Values estimated by a neural network for possibly hypothetical materials:

[ML-HSE06 hybrid DFT] Sr2Cu2HfS5 (space group C2/m), (20-1) surface, from the bulk band edges: ionization energy = 5.95 eV
[ML-r2SCAN meta-GGA] Ga3PSb2 (space group P-42_1c), (100) face, from the bulk band edges: ionization energy = 4.75 eV
[ML-HSE06 hybrid DFT] HgTe4Zn3 (space group I-42m), (102) face, from the bulk band edges: ionization energy = 5.51 eV
[ML-r2SCAN+rVV10] Ca2Se3Zn (space group Immm), (103) face, from the bulk band edges: ionization energy = 4.82 eV
[ML-r2SCAN+rVV10] ScSe2 (space group P2_1), (001) face, from the bulk band edges: ionization energy = 5.32 eV
[ML-r2SCAN+rVV10] GaP3Sr3 (space group Pnma), (100) face, from the bulk band edges: ionization energy = 3.16 eV
[ML-r2SCAN+U] CdCrP2O7 (space group P-1), (101) surface, from the bulk band edges: ionization energy = 5.42 eV
[ML-r2SCAN meta-GGA] FNi2O3Sc (space group Cc), (20-1) face, from the bulk band edges: ionization energy = 5.87 eV
[ML-r2SCAN+U] MnO6S2 (space group P2_1/c), (010) face, from the bulk band edges: ionization energy = 9.18 eV
[ML-HSE06 hybrid DFT] Se2TlTm (space group R-3m), (0001) face, from the bulk band edges (remark: 4f levels left out): ionization energy = 3.67 eV
[ML-HSE06 hybrid DFT] Tl3La(BO3)4 (space group R32), (0001) surface, from the bulk band edges: ionization energy = 7.36 eV
[ML-HSE06 hybrid DFT] Bi3InGe2Se8 (space group C2/m), (010) surface, from the bulk band edges: ionization energy = 5.26 eV